Surrogate-model predictions

Calculations on cubic CdSe(100) with a TmMg(100) overlayer with estimated r2SCAN+rVV10 (remark: this method failed a lab check: work of separation) yield a work of separation of 2.51 J m⁻².